Approximate values from a learned model (not calculations):

When Sr6CaSnS4O4 (Ibam) is calculated with ML-r2SCAN+SOC, the conduction spin splitting is 0.0 meV.

When hexagonal YCu5(10-10)/monoclinic CuNbO3(110) is calculated with ML-r2SCAN+rVV10, the shortest distance across is 2.04 Å.